| compound | space group | method | remark | result |
|---|---|---|---|---|
| Mg5Ge3P6Te2(110) surface | I-43m | ML-r²SCAN+rVV10 | - | surface energy 0.78 J m⁻² |
| bilayer V2AgS4 | - | ML-r²SCAN+rVV10 | this method failed a lab check | energy per unit area required to separate the layers 0.438 J m⁻² |
| Ba3SrHo2Mo4O14 | C2/c | ML-r²SCAN+U | - | heat of formation -2.88 eV per atom |
| EuLu2O4 | Pnma | ML-r2SCAN | - | hole effective mass m_p* 30.8 m₀ |
| Y2Zr8Cu2Ag | P21/m | ML-r2SCAN | - | predicted energy band gap 0.00 eV |
| film of Ni2Si(001) [Pnma] on MgH2(110) [P42/mnm], fit 3 | - | ML-r²SCAN+rVV10 | this method failed a lab check | work per unit area to separate the interface into two free surfaces 1.63 J m⁻² |
| F-43m TiNiSn(110) on R-3m BaGeF6(11-20) | - | ML-r²SCAN+rVV10 with HSE06 band edges | - | VBO (film − the substrate) 6.44 eV |
| Y2Pt3Zn | Pnna | ML-r2SCAN | - | bulk resistivity at room temperature 31.4 μΩ cm |
| TiW3(110) surface | Fm-3m | an ML model of the study of adsorption in HSE06 (starting from r²SCAN's structures) | - | HSE06 adsorption energy of H2O -0.83 eV |
| amorphous Tm0.9Ba0.1O1.45 on GaSb | - | ML-r²SCAN with hybrid band edges | a learned potential made the glass; this method failed a lab check; 4f levels left out | conduction-edge offset (insulator relative to the semiconductor) 2.14 eV |
| Ag2ZnSbTe4 | Pmn21 | ML-HSE06 | - | predicted energy band gap 0.00 eV |
| NiTe2–1L MoS2 interface | - | ML-r²SCAN+rVV10 | - | W_ad (unrelaxed) 0.30 J m⁻² |